Output of a DFT surrogate for real and hypothetical materials:

ML-r2SCAN meta-GGA predicts that Y2Tl3Sn3 (Pmmm) has a colour parameter L* of 87.5. ML-HSE06 hybrid DFT predicts that U2LaO6 (No. 164) has a max. atomic moment of 1.60 μ_B.